Crystal  Space group  Theory  Electron mass m* in the basal (ab) plane [m_e]
LiCrSe2  R3m  ML-r2SCAN  0.62
CsK2CoO2  I4/mmm  ML-r2SCAN  1.11
rhombohedral B₆Ca₇IrO₁₈  R3̄, No. 148  ML-r2SCAN  22.9
tetragonal Bi₄Li₁₀Ni₄O₂₇Ra₈  P4₂/nmc, No. 137  ML-r2SCAN  0.58
hexagonal Li₈S₆Si  P6₃cm, No. 185  ML-r2SCAN  0.66
hexagonal H₂I₃La  P6₃/mmc, No. 194  ML-r2SCAN+rVV10  2.20
rhombohedral AsNi₂O₆Sc  R3, No. 146  ML-r2SCAN+U  1.76
Ba2AsCl  R-3m  ML-r2SCAN+rVV10  0.48
trigonal At₂₁Cl₃Fr₈GeSn₇  P3, No. 143  ML-r2SCAN+rVV10  0.38
Na3SrNi2F9  P-3m1  ML-r2SCAN+U  9.8
rhombohedral O₈SrZn₄  R3̄m, No. 166  ML-r2SCAN+U  2.42
tetragonal AlGaK₂S₄  I4̄, No. 82  ML-r2SCAN  0.39